Machine-learning estimates for real and hypothetical materials (not calculations):

Formula & Symmetry & System & Functional & Result \\
\hline
Cu$_{2}$GaAlGeS$_{5}$ & I4$_{1}$md & temperature: 300 & ML-r²SCAN & isotropic average of the lattice thermal conductivity tensor at 300 K without isotopic disorder (phonon Boltzmann equation, r2SCAN meta-GGA) 3.1 W/m·K \\
zinc metal & Fm$\bar{3}$m & Al in dilute solid solution & ML-r²SCAN & solution energy relative to the elemental solute 0.0 eV \\